Machine-learning estimates, not calculations

{"formula": "wurtzite AlN", "case": "interstitial O atom and an extra Mn atom between lattice sites side by side", "xc": "ML-estimated HSE06", "binding energy evaluated at the valence band's top [eV]": 0.48}
{"formula": "4H-SiC", "sg": "P63mc", "case": "nearest-neighbour configuration of Se substituting for Si and a single Ge atom replacing Si", "xc": "estimated HSE06", "remark": "shallow levels aren't counted", "location of ε(+2/+1) above the valence band edge [eV]": 1.95}
{"formula": "α-Al2O3", "sg": "R-3c", "case": "nearest-neighbour configuration of S occupying one O site and a single Cr interstitial", "xc": "ML-predicted HSE06", "remark": "shallow levels aren't counted", "ε(+1/0) measured down from the conduction band edge [eV]": 2.83}
{"formula": "HfO2", "sg": "Pca21", "case": "Lu substituting for Hf in the first coordination shell of substitutional F on the O site", "xc": "ML-predicted HSE06", "binding energy (attraction positive) for F_O(+1) + Lu_Hf(-1) → F_O–Lu_Hf(0) [eV]": 0.42}